ML estimates for real and hypothetical materials

According to ML-r2SCAN+rVV10, amorphous B73Hf27 oxide (remark: a learned potential made the glass) has a density (d) of 4.2 g/cm3.

At the ML-r2SCAN+rVV10 level, a-Ga–Ge–Sb–Se (18 at.% Ga, 47 at.% Ge, 7 at.% Sb and 28 at.% Se) (remark: a learned potential made the glass) shows a density (d) of 5.1 g/cm3.

According to ML-r2SCAN+rVV10, a-Zn0.69Si0.31Ox (remark: a learned potential made the glass) has a density (d) of 4.3 g/cm3.

At the ML-r²SCAN level, Ni–Si metallic glass (79 at.% Ni and 21 at.% Si) (remark: a learned potential made the glass) shows a density (d) of 8.1 g/cm3.

At the ML-r2SCAN+rVV10 level, amorphous tantalum-silicon-tellurium (30 at.% Ta, 20 at.% Si and 50 at.% Te) (remark: a learned potential made the glass) shows a density (d) of 7.4 g/cm3.

At the ML-r2SCAN+rVV10 level, a-In0.66Mg0.34Ox (remark: a learned potential made the glass) shows a density (d) of 5.9 g/cm3.

According to ML-r2SCAN+rVV10, a-Si0.6Y0.29Li0.06B0.05Ox (remark: a learned potential made the glass) has a density (d) of 3.2 g/cm3.

At the ML-r2SCAN+rVV10 level, a-Ge–Te–S (42 at.% Ge, 39 at.% Te and 19 at.% S) (remark: a learned potential made the glass) shows a density (d) of 4.8 g/cm3.